Surrogate-model predictions

HfSiO4 in I41/amd, La on Hf's site next to interstitial Fe by surrogate HSE06 => pairing energy (positive = bound) for $\mathrm{La_{Hf}}$ (q = -1) + $\mathrm{Fe_{i}}$ (q = +1) -> ($\mathrm{La_{Hf}}$-$\mathrm{Fe_{i}}$) (q = 0) 0.64 eV
zinc telluride (ZnTe), interstitial Mn ($\mathrm{Mn_{i}}$) diffusion, q = 0 by ML-r²SCAN => migration barrier 0.48 eV
4H-SiC, Cl-F pair ($\mathrm{Cl_{C}}$–$\mathrm{F_{C}}$) by ML-HSE06 => pairing energy (positive = bound) for $\mathrm{Cl_{C}}$ (q = -1) + $\mathrm{F_{C}}$ (q = 0) -> ($\mathrm{Cl_{C}}$-$\mathrm{F_{C}}$) (q = -1) 1.81 eV
rutile GeO$_2$ in No. 136, Cl-Fe pair ($\mathrm{Cl_{O}}$–$\mathrm{Fe_{i}}$) by ML-predicted HSE06 (remark: shallow levels aren't counted) => ε(4+/3+) − E$_v$ 0.3 eV
aluminum nitride (AlN), Nb-S pair ($\mathrm{Nb_{Al}}$–$\mathrm{S_{N}}$) by ML-HSE06 (remark: shallow levels aren't counted) => ε(+/0) − E$_v$ 4.63 eV
monoclinic HfO$_2$, Na-C pair ($\mathrm{Na_{Hf}}$–$\mathrm{C_{i}}$) by estimated HSE06 => pairing energy (positive = bound) for neutral pair from neutral constituents 7.51 eV
alpha-quartz SiO2 in P3221, Mg on Si's site next to a vacancy of Si by ML-estimated HSE06 (remark: shallow levels aren't counted) => ε(2−/4−) − E$_v$ 5.88 eV
cadmium telluride (CdTe), Cu-Cu pair ($\mathrm{Cu_{Cd}}$–$\mathrm{Cu_{Cd}}$) by ML-HSE06 (remark: shallow levels aren't counted) => ε(−/2−) − E$_v$ 0.65 eV